Estimated by a model fitted to DFT

- c-Si, single Cl interstitial directly beside Zn on the Si sublattice: ML-estimated HSE06 neutral complex dissociation energy 2.12 eV
- GaSb in F-43m, vacancy-mediated phosphorus diffusion, zinc-blende, on Ga's site, paired with a vacancy of Ga, charge -1: ML-r2SCAN migration barrier 1.99 eV
- α-quartz SiO2 in P3221, S on O's site next to interstitial C: ML-HSE06 energy gain upon S_O(0) + C_i(-1) → S_O–C_i(-1) 0.97 eV
- zinc-blende InP, S atom at an interstitial site [+2]: ML-HSE06 migration enthalpy 1.38 eV
- zinc-blende CdTe, complex of nickel in place of one cadmium atom and titanium on the cadmium site: estimated HSE06 (remark: shallow levels aren't counted) +2/+1 charge-state transition energy above the VBM 0.76 eV
- rock-salt MgO, Ag_Mg-Fe_i complex: ML-HSE06 association energy for Ag_Mg(-1) + Fe_i(0) → Ag_Mg–Fe_i(-1) 0.39 eV
- monoclinic HfO2 in P21/c, La on the Hf sublattice directly beside a single Mn interstitial: ML-predicted HSE06 neutral-state association energy 3.25 eV
- Al2O3, diffusing Ge interstitials carrying total charge +2, θ-phase: ML-r2SCAN migration enthalpy 0.95 eV
- monoclinic ZrO2, +3 state of Sc_i: ML-predicted HSE06 migration barrier 2.26 eV
- InGaZnO4 in P2/m, Sc in place of one In atom beside Sc at an In site, an ordered alloy: ML-predicted HSE06 equilibrium binding energy at the conduction band's bottom 0.06 eV
- wurtzite BeO, Sr substituting for Be next to the Hf-on-Be substitution: ML-HSE06 stabilization energy of the pair in Hf_Be(-2) + Sr_Be(-2) → Hf_Be–Sr_Be(-4) 0.53 eV
- GeO2, W(i)(+2), rutile: surrogate r2SCAN migration barrier 1.81 eV
- wurtzite AlN in P63mc, single C atom replacing N immediately neighbouring Fe at an interstitial site: estimated HSE06 (remark: shallow levels aren't counted) transition level above valence band (+3/+2) 0.15 eV
- SiC in P63mc, Fe migration by the interstitial mechanism, 4H, charge +3: surrogate r2SCAN energy barrier for diffusion (excluding formation) 2.92 eV
- bulk 2H-WS2, empty S lattice site next to one Na atom in an interstitial position: surrogate HSE06 (remark: shallow levels aren't counted) +1/0 level, VBM-referenced 0.51 eV
- c-BN, nearest-neighbor pair of In at a B site and a Fe_B substitution: ML-predicted HSE06 defect-pair binding energy for Fe_B(+1) + In_B(0) → Fe_B–In_B(+1) 0.35 eV